Fm-3m RbF(100) on R-3c LaAlO3(01-12) / ML-r²SCAN+rVV10 with HSE06 band edges / valence band offset (RbF relative to LaAlO₃): -3.3 eV
glassy In₀.₈₂Ba₀.₁₈O₁.₄₁ / ML-r2SCAN (remark: a learned potential made the glass) / low-frequency dielectric constant: 15